- Gd21Ti8Fe3CO7 (space group Pm-3m): ML-r2SCAN plasmonic quality −ε1/ε2 at 633 nm 0.06
- La5Cu2Ga3Al15 (space group I4mm): ML-r2SCAN plasmonic quality −ε1/ε2 at 633 nm 0.17